Estimates, from a fitted model

InC₅ has an ML-estimated thermal conductivity k of 140 W m⁻¹ K⁻¹. Sample: AgRbS. Known ML-estimated thermal conductivity k: 0.78 W/(m K).